According to ML-r2SCAN+rVV10, amorphous La48Si46Ti6 oxide (remark: a learned potential made the glass) has a formation energy E_f of -3.44 eV per atom. At the ML-r2SCAN meta-GGA level, the (10-14) surface of ZnSi(ScO3)2 [R-3] shows an ionization potential of 6.78 eV. At the ML-HSE06 hybrid DFT level, Ca2SnSe4 [Pnma, #62] shows a total (electronic + ionic) dielectric constant of 8.7. At the ML-r2SCAN+U on a learned potential's paths level, O vacancy diffusion in Mg6Fe9Rh9O32 [R3, #146] (ion charge: 1, path: the easiest) shows a migration barrier of 1.48 eV. According to an ML model of a learned potential, Mg19.1Ta17.6O63.2 glass has a density ρ of 5.83 g/cm3. At the ML-r2SCAN+rVV10 with HSE06 band edges level, Pd(001) on Bi2O3(−101) (bismite structure) shows a Schottky barrier to the conduction band of 1.87 eV. According to ML-r2SCAN meta-GGA, the osmium/cadmium telluride (110) contact has an energy per unit interface area of 2.11 J/m2. According to ML-r2SCAN meta-GGA, a (0001) slab of Ba7Mn3Cu4B14Ir15 [P3m1, #156] has an E_vac − E_F of 2.21 eV. At the ML-r2SCAN meta-GGA level, a dilute Au impurity in Ca [P63/mmc, #194] shows an impurity solution energy relative to its pure element of -0.93 eV. At the ML-r2SCAN meta-GGA level, a pair of Si_Ba and Ba_Si antisite defects in Ba2SiO4 [P21/c, #14] (charge: 0) shows a formation energy of a pair of neighbouring anti-site defects of 7.68 eV. According to ML-r2SCAN with HSE06 band edges, P on Sn's site in MgSnP2 [I-42d] (remark: further charges may be stable) has an acceptor ionization energy (0/−) of 1.84 eV. At the ML-r2SCAN meta-GGA level, In32Ca5.3Al2.1Ga1.6O58.9 glass (remark: a learned potential made the glass) shows a static dielectric constant of 15.1. According to ML-r2SCAN meta-GGA, Si19.7Al6.4Ti4.7P3.1O66.1 glass (remark: a learned potential made the glass) has a static dielectric constant of 5.27. At the ML-HSE06 hybrid DFT level, the Br_S defect in LiMg2InS4 [I-42m, #121] (remark: further charges may be stable) shows an E(+/0) - E_VBM of 3.18 eV. At the ML-r2SCAN meta-GGA level, (Tb,Ta)O_x-inserted amorphous SiO2/HfO2 (inserted cations: 50% Tb, 50% Ta) (remark: a learned potential made the glass; this method failed a lab check; the HfO2 is largely crystalline) shows a threshold voltage shift of -0.189 V. At the ML-r2SCAN with HSE06's shift level, amorphous Ti87Hf13 oxide (remark: a learned potential made the glass; this method failed a lab check) shows a predicted Tauc gap of 4.04 eV. At the ML-r2SCAN+rVV10 level, ordered Mg0.2Cd0.8S [I-4, #82] (temperature: 300) shows a Tr(κ_L)/3 of the isotopically pure material at 300 K (BTE, r2SCAN functional) of 7.3 W/m·K. At the ML-r2SCAN meta-GGA level, (Sc,Lu)O_x-inserted amorphous SiO2/HfO2 (inserted cations: 75% Sc, 25% Lu) (remark: a learned potential made the glass; this method failed a lab check; the HfO2 is largely crystalline) shows a threshold voltage shift of -0.145 V. According to ML-r2SCAN+U, PrTiGeO5 [Cmcm, #63] (remark: without LO-TO splitting) has a highest phonon wavenumber at q = 0 (without LO–TO splitting) of 831 cm⁻¹. According to ML-r2SCAN+rVV10, osmium(0001) in contact with wurtzite-structured beryllium oxide (11−20) (remark: this method failed a lab check) has an ideal work of separation (W_sep) of 0.90 J/m2. According to ML-r2SCAN meta-GGA, LiYAs2O7 [C2, #5] has a predicted energy gap of 4.70 eV. At the ML model of a dielectric-dependent hybrid with spin–orbit coupling level, the interface of β-AlInxGa1−xO3 (x = 0.25) with β-Ga2O3 on a (001) β-Al2O3 substrate (remark: this method failed a lab check) shows a valence-band edge of the first layer above that of the second layer of -0.08 eV. At the ML-r2SCAN+rVV10 with HSE06 band edges level, Pm-3m MgAg(111) on F-43m ZnS(100) (remark: this method failed a lab check) shows a Schottky barrier to the conduction band of 1.34 eV. According to ML-r2SCAN+rVV10, titanium ditelluride/single-layer zirconium triselenide has an unrelaxed interfacial cleavage energy of 0.28 J/m2.